Rough figures, taken from calculations and perturbed at random.

Property: pairing energy (neutral pair from neutral constituents, positive means attraction); system: Al on Ti's site next to interstitial H in tetragonal SrTiO3 (I4/mcm) (remark: sensitive to the host's soft mode; the perfect host can distort, which the reference lacks); approximate HSE06 value: 3.42 eV.
We report the approximate HSE06 metastable (5+/4+) charge transition level above the VBM for a complex of a sulfur dopant on an oxygen site and the copper interstitial in monoclinic hafnia (remark: a level of S_O–Cu_i may be missing) as about 0.51 eV.
Here the segregation energy relative to the bulk for substitutional Ga on Si site 4 of plane 3, with 4 Si nearest neighbors, in sample 2 of an amorphous Ti0.33Si0.67 contact to Si is given by approximate r2SCAN (VASP, relaxed, k points: 4, spin orbit: False) as about -0.7 eV.
With approximate HSE06, the metastable (0/-) charge transition level below the CBM for a complex of nitrogen on the oxygen site and nitrogen on the oxygen site in disilicon dinitride oxide (Si2N2O) (Cmc2_1) is 3.71 eV.
With exchange and correlation described by approximate HSE06, the pairing energy (neutral pair from neutral constituents, positive means attraction) for a complex of a niobium dopant on a titanium site and a missing titanium atom in anatase titania (remark: the host may rearrange around Nb_Ti–v_Ti(0); the host may rearrange around v_Ti(0)) is 2.31 eV.
The approximate r2SCAN number for the energy on the Ga site in the eighth atomic layer of GaAs relative to the main interface site of a substitutional Zn impurity (Al or Ga site) at the AlAs/GaAs(001) interface (1.56 x 10^14 cm^-2) is about -0.05 eV.
For reference, the approximate r2SCAN+rVV10 with HSE06 band edges hole barrier from the bottom layer into the top layer for 1L-BiOCl/1L-WSeS (remark: this method failed a lab check: barrier for holes) is about 2.10 eV.
We consider a complex of an aluminum dopant on a silicon site and an aluminum dopant on a silicon site in β-silicon carbide (remark: Al_Si(0) may not be converged), for which the approximate HSE06 pairing energy (Fermi energy at the valence band edge, positive means attraction) is -0.2 eV.
Approximate HSE06 predicts the pairing energy (Fermi energy at mid-gap, positive means attraction) for a complex of substitutional nitrogen and substitutional tin in diamond (carbon) to be 1.50 eV.
Within the approximate r2SCAN approximation, the (5+/4+) charge transition level above the VBM for N on O's site next to Si on Zr's site in monoclinic ZrO2 (P21/c) (remark: N_O–Si_Zr(+5) can rearrange into a lower defect; N_O–Si_Zr(+5) may not be converged; N_O–Si_Zr(+4) has rearranged away from the named sites) takes the value -0.10 eV.
Note that the approximate r2SCAN pairing energy (Ga_Si⁻ + In_Si⁻ -> (Ga_Si–In_Si)²⁻, positive means attraction) for a complex of substitutional gallium and substitutional indium in diamond cubic silicon (Fd-3m) is -0.2 eV.
For a complex of an aluminum dopant on a zirconium site and the hydrogen interstitial in monoclinic zirconium dioxide (P2_1/c), approximate HSE06 gives the metastable (0/-) charge transition level below the CBM as about -0.3 eV.
The approximate r2SCAN prediction for the relative energy of the most stable configuration found at 4.5 Å separation (q = +1, closest pair set to zero) of a complex of a boron dopant on a gallium site and a carbon dopant on a gallium site in wurtzite gallium(III) nitride is about 0.63 eV.
Entry for a complex of substitutional magnesium and substitutional phosphorus in cubic diamond (carbon): approximate HSE06 (+/0) charge transition level below the CBM = 3.4 eV.
[approximate r2SCAN] The energy of segregation to the interface from within Si0.5Ge0.5 for the Si0.5Ge0.5/Ge(001) heterojunction with Br incorporated interstitially at the interface (0.78 x 10^14 cm^-2) (remark: the alloy is an ordered stand-in) is about 0.04 eV.
Evaluating the metastable (3+/2+) charge transition level above the VBM for a complex of an aluminum dopant on a gallium site and a native gallium interstitial in hexagonal gallium(III) nitride (remark: Al_Ga–Ga_i(+3) has rearranged away from the named sites) with approximate r2SCAN gives 1.45 eV.
